formula, symmetry, method, mean interband ε2 from 800 to 2500 nm
FeGe2PdPt3, P-3, ML-r²SCAN, 39.2
strontium niobium arsenide (Sr3Nb2As4), P21/m, ML-r²SCAN, 9.9
intermetallic Y2PaCo2, C2/c, ML-r²SCAN, 42.2
intermetallic Rh8Al, I4/mmm, ML-r²SCAN, 92.5
La4Cu2Fe5, P2/m, ML-r²SCAN, 41.2
intermetallic Ba2Sr4Ag3Pd3, Pm, ML-r²SCAN, 26.3
Y5Zr6PaGa3Rh2, C2/c, ML-r²SCAN, 44.2
intermetallic Zn5Ag8Au11, Pmn21, ML-r²SCAN, 41.7
silver niobium selenide (AgNb3Se6), R-3, ML-r²SCAN, 7.1
intermetallic YHf2In4, Cm, ML-r²SCAN, 33.6
intermetallic RbBi2, P63/mmc, ML-r²SCAN+rVV10, 30.3
Ca2SmAl3Ni6Au12, P-3m1, ML-r²SCAN, 41.1
intermetallic SrZr2Au6, C2/m, ML-r²SCAN, 27.0
yttrium niobium boride (YNb2B2), P4/mbm, ML-r²SCAN, 30.3
Ta6BSb, Pm-3, ML-r²SCAN, 40.4
manganese copper hafnium carbide (Mn2CuHfC), P4/mmm, ML-r²SCAN, 22.3